Estimates, from a fitted model

For each compound: ML-estimated lattice constant a [angstroms]; ML-estimated highest optical mode frequency [cm⁻¹]; ML-estimated melting point T_m [K]; ML-estimated bulk modulus [GPa]
LaSi2Fe2.9Co0.1 (P6/mmm) is 5.331 391 1638 127
Ce3N4 (R-3m) is 6.34 633 2035 133
AlCeIr (P-62m) is 7.32 314 1654 110
OScSi (P4/nmm) is 3.653 560 1855 121
HoFe2Si2 (I4/mmm) is 3.898 428 1834 135
B2HfNi3 (P6/mmm) is 5.418 647 1881 228
CeLaO8V2 (I41/amd) is 7.26 884 1973 112
Sn4.99Pd1.83Ni0.08Au3.1 (P63/mmc) is 4.359 183 822 94
C6FeK2LiO6 (Fm-3m) is 9.46 1836 922 41.0
Ba5O16Pb3V2 (P-3m1) is 5.819 769 1612 93
Ga0.67Ta1.33SC (P63/mmc) is 3.236 670 1973 180
CoNTi2 (P63/mmc) is 3.171 591 1955 200
Er4IrMg (F-43m) is 13.56 225 1364 72
CePt2Tl (P63/mmc) is 4.766 163 1614 104
C2MnO6Sr (R-3m) is 5.111 1451 1312 85
HoAlGa0.96Mg0.04 (P6/mmm) is 4.479 345 1574 76
DyPdS (P-6m2) is 4.569 297 1774 105
Ca2CoGaO5.12F0.88 (P4/mmm) is 4.097 751 1534 120
Ni0.6Au0.4 (Fm-3m) is 3.499 246 1340 175
CsO8SbV2 (P-3) is 6.050 995 1225 33.6
Al4F6Zn (P4/mnc) is 7.54 605 953 67
CuGa2O4 (Fd-3m) is 8.28 718 1621 184
Al4EuGe2Ir (P4/mmm) is 4.277 402 1553 91
YSiRu (P4/nmm) is 4.158 353 2036 102